Estimates from a network trained on simulations for known or invented materials (not calculations)

- Na2TlYF6 [R3]: ML-DFT-r2SCAN estimated band gap 5.33 eV